Learned estimates of DFT results

GaAl3O6 in Pna21, interstitial Cl / an ML model of the study of a defect (r²SCAN, against HSE06's band edges) (remark: further charges may be stable) / defect formation energy at mid-gap under the most favorable growth conditions: 8.00 eV
Be2SnSiAs4 in I-4, Ni on Sn's site / an ML model of the study of a defect (r²SCAN, against HSE06's band edges) (remark: further charges may be stable) / defect formation energy at mid-gap under the most favorable growth conditions: 1.60 eV
Al8SbAs7 in F-43m, Mg on Al's site / an ML model of the study of a defect (r²SCAN, against HSE06's band edges) (remark: further charges may be stable) / defect formation energy at mid-gap under the most favorable growth conditions: 0.77 eV
orthorhombic strontium orthogermanate in Pna21, I at the O position (I_O), at the chemical potential limit most favorable to the defect / ML-r²SCAN with HSE06 band edges (remark: further charges may be stable) / defect formation enthalpy with the Fermi energy at midgap: 2.16 eV
rhombohedral HfSrN2 in R-3m, Al at the Hf position (Al_Hf), at the chemical potential limit most favorable to the defect / ML-r²SCAN with HSE06 band edges (remark: further charges may be stable) / defect formation enthalpy with the Fermi energy at midgap: 2.70 eV
orthorhombic Cd5SrGe3As5P3 in I212121, P vacancy (V_P), at the chemical potential limit most favorable to the defect / ML-r²SCAN+rVV10 with HSE06 band edges (remark: further charges may be stable) / defect formation enthalpy with the Fermi energy at midgap: 1.47 eV
triclinic CrSr2N3 in P-1, O at the N position (O_N), at the chemical potential limit most favorable to the defect / ML-r²SCAN with HSE06 band edges (remark: further charges may be stable) / defect formation enthalpy with the Fermi energy at midgap: 0.56 eV
orthorhombic SnPtSe in Pca21, Sb at the Se position (Sb_Se), at the chemical potential limit most favorable to the defect / ML-r²SCAN with HSE06 band edges (remark: further charges may be stable) / defect formation enthalpy with the Fermi energy at midgap: 0.75 eV